ML-HSE06 gives KGeOF (Pna21) a predicted E_gap of 4.0 eV.
ML-HSE06 gives Ba32TeSe25S6 (P3m1) a predicted E_gap of 2.7 eV.